The (112) surface of HfV2Ru2O7 in I4mm was studied in ML-r2SCAN+rVV10, where its E$_{surf}$ equals 1.70 J m-2. Within ML-DFT-r2SCAN, SrNi$_2$As$_2$ in I4/mmm is found to have an electron-phonon resistivity at 300 K of 39.2 μΩ·cm.